A fitted model's guesses for real and hypothetical materials

Zn(0001) deposited on BaF2(110) (fluorite structure) / ML-r²SCAN+rVV10 (remark: this method failed a lab check) / work of separation 0.4 J m⁻²
PdH/ZnS(110) interface / ML-r2SCAN / interfacial energy 0.5 J m⁻²
LaAgSb2(102) surface (P4/nmm) / ML-r2SCAN / E_surf 0.8 J m⁻²
C20H14 (P2_1) / ML-r2SCAN / incompressibility 10 GPa
MgTiO3 (C2/c), Co-for-O substitution (CoO) / ML-r²SCAN with HSE06 band edges (remark: further charges may be stable) / acceptor ionization energy (0/−1) 3.8 eV
amorphous Fe0.86N0.1Si0.04 / ML-r2SCAN (remark: a learned potential made the glass) / material density 7.3 g/cc
Zn4Al2SbPSe4 (C2) / ML-r2SCAN / formation enthalpy -0.7 eV/atom
K4Cu3O2(BO3) (P21/m), (141) surface / an ML model of the study of adsorption in HSE06+D4 (starting from r²SCAN's structures) / hydrogen adsorption energy E_ads at the HSE06-D4 level 0.1 eV
GaPdRh2Au6 (C2/m) / ML-r2SCAN / predicted electronic band gap 0.0 eV
Zn3Sb4O12Br2 (P-3) / ML-r²SCAN+rVV10 / incompressibility 63 GPa
Tl(0001) deposited on SrHfO3(001) (orthorhombic perovskite structure) / ML-r²SCAN+rVV10 (remark: this method failed a lab check) / work of separation 0.6 J m⁻²
Al4Sb3Se (Aem2) / ML-r²SCAN+rVV10 / predicted electronic band gap 0.0 eV
La2O3 (P-3m1), Ni in an interstitial position (Ni_{i}) / an ML model of the study of a defect (r²SCAN, against HSE06's band edges) (remark: further charges may be stable) / defect formation energy E_f (EF at midgap, most favorable chemical potentials) 2.7 eV
Pm-3m VIr3(100) on R3m RbIO3(11-20) / ML-r²SCAN+rVV10 (remark: this method failed a lab check) / work of separation 2.7 J m⁻²
amorphous Ga0.7Al0.3O1.09P0.27/GaN / ML-r²SCAN with hybrid band edges (remark: a learned potential made the glass; this method failed a lab check) / electron tunneling barrier 1.2 eV
orthorhombic NiSi(111) covered by hexagonal Ru7B3(0001) / ML-r²SCAN+rVV10 (remark: this method failed a lab check) / work of separation 4.9 J m⁻²
Mg2Zr3N5(001) surface (C2/m) / ML-r2SCAN / Ead of F using r²SCAN -2.3 eV
CaIn2Te4 (Cccm) / ML-r²SCAN and r²SCAN+rVV10 / high-frequency dielectric constant 9
PbHfO3/BiInO3 interface, strained to KTaSe3 (001) / an ML model of a dielectric-dependent hybrid + SOC (remark: this method failed a lab check) / barrier height for holes going from the first layer to the second layer 0.0 eV
CuGaTeSe (Cc), N on Se's site / ML-r²SCAN+rVV10 with HSE06 band edges (remark: further charges may be stable) / acceptor ionization energy (0/−1) 0.0 eV
C12H10I3N3O2 (P-1) / ML-r²SCAN+rVV10 / me* 5 m0
Os(0001) deposited on LaAlO3(10−14) (rhombohedral perovskite structure) / ML-r²SCAN+rVV10 with HSE06 band edges / Ec − EF at the interface 1.9 eV
amorphous Fe0.5Si0.22Zr0.18Al0.1 / ML-r2SCAN (remark: a learned potential made the glass) / material density 6.2 g/cc
Y3InVS7 (P6_3) / ML-r2SCAN (remark: without LO-TO splitting) / highest-frequency Γ mode without LO–TO splitting 379 cm^-1
CuPd(110) deposited on LiNbO3(11−20) (lithium niobate structure) / ML-r²SCAN+rVV10 with HSE06 band edges / Ec − EF at the interface 1.1 eV
amorphous hafnium lutetium aluminum oxynitride (Hf0.73Lu0.16Al0.11O1.524N0.228) / ML-r²SCAN with HSE06's shift (remark: a learned potential made the glass; this method failed a lab check) / predicted optical gap E_opt from Tauc extrapolation 4.3 eV
Y2C3Sb (P-1) / ML-r2SCAN / formation enthalpy -0.6 eV/atom
amorphous In0.51Mg0.24Sn0.17Zn0.08O1.42 / ML-r2SCAN (remark: a learned potential made the glass) / static dielectric constant 15
Si7GeSb8S24 (R-3), Sb/S site exchange, charge: 0 / ML-r²SCAN+rVV10 / antisite pair formation energy (nearby sites) 2.2 eV
PtMgGa2 (P-3m1), (110) surface / ML-RPBE / E_ads(H) from RPBE 0.0 eV
Ca6Ta3Ti11Fe12O48 (P-3) / ML-r²SCAN+U / incompressibility 162 GPa
RhNbO4 (P2_12_12), Ar in an interstitial position (Ar_{i}) / an ML model of the study of a defect (r²SCAN, against HSE06's band edges) (remark: further charges may be stable) / defect formation energy E_f (EF at midgap, most favorable chemical potentials) 7.2 eV